Surrogate-model predictions

When L12 ThRh3(100) on an orthorhombic Te2SO7(010) substrate is calculated with estimated r2SCAN+rVV10 (remark: this method failed a lab check: work of separation), the work of separation per unit area is 0.87 J/m2. When cubic SrMg(111) on a cubic Mo3Si(100) substrate is calculated with estimated r2SCAN+rVV10, the work of separation per unit area is 2.41 J/m2. We ran estimated r2SCAN+rVV10 on cubic Co2MnSi(110) on a cubic SiGe(110) substrate (remark: this method failed a lab check: work of separation) and found that its work of separation per unit area is 3.29 J/m2. We ran estimated r2SCAN+rVV10 on B1 HoAs(100) on a tetragonal Bi2OS2(001) substrate (remark: this method failed a lab check: work of separation) and found that its work of separation per unit area is 1.03 J/m2. When TaN(10-10) (P-6m2) on a cubic C(111) substrate is calculated with estimated r2SCAN+rVV10 (remark: this method failed a lab check: work of separation), the work of separation per unit area is 3.05 J/m2. We ran estimated r2SCAN+rVV10 on cubic TiIr3(100) on a cubic ZrC(100) substrate and found that its work of separation per unit area is 3.27 J/m2. When trigonal Ti3O(10-11) on a body-centered cubic Nb(110) substrate is calculated with estimated r2SCAN+rVV10, the work of separation per unit area is 3.82 J/m2. We ran estimated r2SCAN+rVV10 on the interface between Al(001) and W2B(101) (remark: this method has passed no lab check, and failed one on pairs that react) and found that its interface separation energy is 4.23 J/m2. When TaN(11-20) (P-62m) on a hexagonal MoSe2(0001) substrate is calculated with estimated r2SCAN+rVV10 (remark: this method failed a lab check: work of separation), the work of separation per unit area is 0.37 J/m2. When tetragonal MoSi2(001) on an orthorhombic PdGe(111) substrate is calculated with estimated r2SCAN+rVV10, the work of separation per unit area is 2.65 J/m2. We ran estimated r2SCAN+rVV10 on CdI2-type PdTe2(0001) on a trigonal Mg3Sb2(0001) substrate (remark: this method failed a lab check: work of separation) and found that its work of separation per unit area is 0.69 J/m2. We ran estimated r2SCAN+rVV10 on Mn5Si3-type Ti5Si3(0001) on a NaCl-type InTe(111) substrate and found that its work of separation per unit area is 2.64 J/m2.